# Estimates from a network trained on simulations for known or invented materials

orthorhombic DyCl3 (010) on cubic GaAs (110)
functional: ML-r2SCAN+rVV10 with HSE06 band edges
remark: 4f levels left out
valence offset (film less substrate): -3.31 eV